## MgFeIr (Cmcm)
ML-DFT-r2SCAN results
ΔEf: -0.23 eV/atom

## NaEr6P8 (Fm-3m)
ML-DFT-r2SCAN results
intraband plasma energy at the r2SCAN level: 3.02 eV

## junction between Sr0.5Pb0.5Zr0.75Ti0.25O3 and SrZr0.5Hf0.5O3, coherently strained to (001)-oriented SrZr0.5Ti0.5O3
an ML model of a dielectric-dependent hybrid with spin–orbit coupling results
remark: this method failed a lab check
conduction band offset (SrZr0.5Hf0.5O3 relative to Sr0.5Pb0.5Zr0.75Ti0.25O3): 1.35 eV

## Na2MgCeSe4 (P2/m)
ML-r2SCAN+rVV10 results
ΔEf: -1.61 eV/atom